Crystal & Symmetry & System & Method & Defect formation enthalpy ΔH$_{f}$ [eV] \\
\hline
tetragonal Sr$_{2}$FeBiSe$_{4}$F$_{2}$ & P4/nmm & V$_\text{Sr}$ (q = 0), strontium chemical potential at its upper limit & ML-r²SCAN+rVV10 & 7.29 \\
CaHfO3 & I4/mcm & neutral O vacancy, O-rich & ML-r2SCAN & 7.03 \\
Li3Hg6P3Au4S14 & Pmn21 & neutral Hg vacancy, Hg-rich & ML-r²SCAN+rVV10 & 1.30 \\
tetragonal Ti$_{2}$VPtN & P4/mmm & Vac$_\text{V}$ (q = 0), vanadium chemical potential at its upper limit & ML-r2SCAN & 2.28 \\